Surrogate-model predictions

According to ML-estimated r2SCAN+rVV10, trigonal Ta2C (01-11) grown on cubic ZrMo2 (110) has a W_sep of 4.21 J m-2.
At the ML-estimated r2SCAN+rVV10 level, hexagonal SrPd5 (10-10) grown on tetragonal TiSb2 (101) shows a W_sep of 3.03 J m-2.
At the ML-estimated r2SCAN+rVV10 level, the NiAl (110)–GaPO4 (01−12) interface (remark: this method failed a lab check: a work of adhesion's change between two substrates) shows a W_sep of 0.97 J m-2.
According to ML-estimated r2SCAN+rVV10, orthorhombic Sc2S3 (001) grown on cubic GeTe (110) has a W_sep of 0.48 J m-2.
According to ML-estimated r2SCAN+rVV10, the Al3Sc (111)–ZrSi2 (001) interface (remark: this method has passed no lab check, and failed one on pairs that react) has a W_sep of 2.32 J m-2.
According to ML-estimated r2SCAN+rVV10, hexagonal Ho (10-11) grown on hexagonal YGa2 (10-11) has a W_sep of 2.39 J m-2.
According to ML-estimated r2SCAN+rVV10, cubic ZrOS (100) grown on cubic SrTiO3 (110) has a W_sep of 1.78 J m-2.
At the ML-estimated r2SCAN+rVV10 level, perovskite GdScO3 (100) grown on rhombohedral MoS2 (0001) shows a W_sep of 0.45 J m-2.
At the ML-estimated r2SCAN+rVV10 level, Im-3m Fe(100) on Fm-3m GeTe(100) (remark: this method failed a lab check: work of separation) shows a W_sep of 2.91 J m-2.
At the ML-estimated r2SCAN+rVV10 level, CsCl-type TbZn (111) grown on tetragonal Ni3P (110) shows a W_sep of 2.98 J m-2.
According to ML-estimated r2SCAN+rVV10, P4/nmm ZrS(001) on C2/m NbTe2(10-1) has a W_sep of 0.59 J m-2.
According to ML-estimated r2SCAN+rVV10, P-3m1 TiSe2(0001) on P63/mmc Ti2AlN(10-10) has a W_sep of 1.1 J m-2.
At the ML-estimated r2SCAN+rVV10 level, tetragonal MnGa (001) grown on fcc Au (110) shows a W_sep of 3.44 J m-2.
According to ML-estimated r2SCAN+rVV10, tetragonal Ti4O5 (101) grown on fluorite-type PrH2 (111) has a W_sep of 2.33 J m-2.
At the ML-estimated r2SCAN+rVV10 level, the Li (110)–Ta-terminated tungsten carbide-structured TaN (10−12) interface (remark: this method has passed no lab check, and failed one on pairs that react) shows a W_sep of 2.22 J m-2.
At the ML-estimated r2SCAN+rVV10 level, Fm-3m ThN(100) on Fm-3m YH2(111) shows a W_sep of 1.17 J m-2.
At the ML-estimated r2SCAN+rVV10 level, δ-Ni2Si (001) grown on orthorhombic Y4C5 (010) shows a W_sep of 3.49 J m-2.
According to ML-estimated r2SCAN+rVV10, Pm-3m SmRh(110) on Pnma GeSe(100) (remark: this method failed a lab check: work of separation) has a W_sep of 1.66 J m-2.
According to ML-estimated r2SCAN+rVV10, P6222 NbGe2(10-11) on P4/nmm InBi(001) has a W_sep of 1.2 J m-2.
At the ML-estimated r2SCAN+rVV10 level, Cmcm ScSi(111) on Fm-3m NaF(100) (remark: this method failed a lab check: work of separation) shows a W_sep of 0.56 J m-2.
At the ML-estimated r2SCAN+rVV10 level, P6/mmm VB2(10-12) on Fm-3m Ir(100) shows a W_sep of 5.62 J m-2.
At the ML-estimated r2SCAN+rVV10 level, Ca(111) on BiOCl(001) (matlockite structure) (remark: this method failed a lab check: a work of adhesion's change between two substrates) shows a W_sep of 0.82 J m-2.
At the ML-estimated r2SCAN+rVV10 level, tetragonal Sn (100) grown on tetragonal ZrH2 (101) shows a W_sep of 1.52 J m-2.
At the ML-estimated r2SCAN+rVV10 level, tetragonal Ta3B2 (100) grown on tetragonal VNi3 (101) shows a W_sep of 6.02 J m-2.